Surrogate-model predictions

FePt(100) on top of MgO(100) by estimated r²SCAN+rVV10 (remark: this method failed a lab check: work of separation) -> work of separation 0.96 J/m²
CoSi$_{2}$(110) on top of MgB$_{2}$(10-11) by estimated r²SCAN+rVV10 -> work of separation 2.81 J/m²
film of Y(0001) on SrHfO$_{3}$(001) (orthorhombic perovskite type) by estimated r²SCAN+rVV10 (remark: this method failed a lab check: a work of adhesion's change between two substrates) -> work of separation 1.78 J/m²
Pm-3m CoGa(110) on I4/mmm Gd2BiO2(101) by estimated r²SCAN+rVV10 -> work of separation 1.26 J/m²
InSb(111)A on top of RuAl$_{2}$(001) by estimated r²SCAN+rVV10 -> work of separation 1.65 J/m²
Fd-3m NdPt2(111) on P63/m LaBr3(10-10) by estimated r²SCAN+rVV10 (remark: this method failed a lab check: work of separation) -> work of separation 0.87 J/m²
P21/m TiS3(001) on Fd-3m ZnGa2O4(110) by estimated r²SCAN+rVV10 -> work of separation 0.36 J/m²
HoHg(100) on top of Cs$_{2}$ZrCl$_{6}$(100) by estimated r²SCAN+rVV10 (remark: this method failed a lab check: work of separation) -> work of separation 0.42 J/m²
WB$_{2}$(0001) on top of GeF$_{2}$(101) by estimated r²SCAN+rVV10 (remark: this method failed a lab check: work of separation) -> work of separation 1.61 J/m²
Ir(001) on Y-ended YB2(11−21) (aluminium diboride structure) by estimated r²SCAN+rVV10 (remark: this method has passed no lab check, and failed one on pairs that react) -> work of separation 4.04 J/m²
film of Pb(001) on BaO-terminated BaSnO$_{3}$(001) (cubic perovskite type) by estimated r²SCAN+rVV10 (remark: this method failed a lab check: a work of adhesion's change between two substrates) -> work of separation 0.52 J/m²
YCo$_{5}$(0001) on top of InGaAs$_{2}$(100) [zincblende (110)] by estimated r²SCAN+rVV10 (remark: this method failed a lab check: work of separation) -> work of separation 2.24 J/m²
SiTe$_{2}$(0001) on top of Ti$_{4}$O$_{5}$(101) by estimated r²SCAN+rVV10 -> work of separation 2.76 J/m²
YInO$_{3}$(10-10) on top of ScNiSb(100) by estimated r²SCAN+rVV10 -> work of separation 1.86 J/m²
P-6m2 LiPd(10-10) on P6/mmm ThIr5(10-10) by estimated r²SCAN+rVV10 -> work of separation 3.4 J/m²
TiAlN$_{2}$(001) [rock salt (100)] on top of V$_{5}$Si$_{3}$(100) by estimated r²SCAN+rVV10 -> work of separation 3.37 J/m²
Pd$_{7}$Se$_{2}$(001) on top of Hf(0001) by estimated r²SCAN+rVV10 -> work of separation 4.37 J/m²
film of La(001) on Ti-terminated TiB$_{2}$(0001) (aluminium diboride type) by estimated r²SCAN+rVV10 (remark: this method has passed no lab check, and failed one on pairs that react) -> work of separation 2.63 J/m²
MgB$_{2}$(10-11) on top of TcP$_{3}$(100) by estimated r²SCAN+rVV10 (remark: this method failed a lab check: work of separation) -> work of separation 2.06 J/m²
film of Pb(111) on Si$_{2}$N$_{2}$O(010) (sinoite type) by estimated r²SCAN+rVV10 (remark: this method failed its lab check) -> work of separation 0.82 J/m²
film of Be(0001) on TiN(001) (rock salt type) by estimated r²SCAN+rVV10 (remark: this method has passed no lab check, and failed one on pairs that react) -> work of separation 1.69 J/m²
F-43m VFeSb(110) on C2/m Ga2O3(100) by estimated r²SCAN+rVV10 -> work of separation 1.04 J/m²
F-43m ZnTe(100) on P-3m1 CaMg2N2(0001) by estimated r²SCAN+rVV10 -> work of separation 0.92 J/m²
Pm-3m HfRu(110) on P-3m1 PtTe2(0001) by estimated r²SCAN+rVV10 -> work of separation 1.89 J/m²